{"compound": "Ag(110)/1L-arsenene contact", "method": "ML-r²SCAN+rVV10 with HSE06 band edges", "remark": "this method failed a lab check", "Φ_Bn [eV]": 0.5}
{"compound": "NbS2/1L-h-BN contact", "method": "ML-r²SCAN+rVV10 with HSE06 band edges", "remark": "this method failed a lab check", "Φ_Bn [eV]": 3.9}
{"compound": "monolayer MoSi2N4 on Ni(111)", "method": "ML-r²SCAN+rVV10 with HSE06 band edges", "remark": "this method failed a lab check", "Φ_Bn [eV]": 0.2}
{"compound": "As(0001)/1L-HfS2 contact", "method": "ML-r²SCAN+rVV10 with HSE06 band edges", "remark": "this method failed a lab check", "Φ_Bn [eV]": 0.2}
{"compound": "TiC(100)/1L-Bi2Se3 contact", "method": "ML-r²SCAN+rVV10 with HSE06 band edges", "remark": "this method failed a lab check", "Φ_Bn [eV]": -0.7}
{"compound": "HfTe2/1L-SnO contact", "method": "ML-r²SCAN+rVV10 with HSE06 band edges", "remark": "this method failed a lab check", "Φ_Bn [eV]": 2.6}
{"compound": "monolayer GeS on Ru(11-20)", "method": "ML-r²SCAN+rVV10 with HSE06 band edges", "remark": "this method failed a lab check", "Φ_Bn [eV]": 0.9}
{"compound": "Hf(0001)/1L-PtTe2 contact", "method": "ML-r²SCAN+rVV10 with HSE06 band edges", "remark": "this method failed a lab check", "Φ_Bn [eV]": 1.0}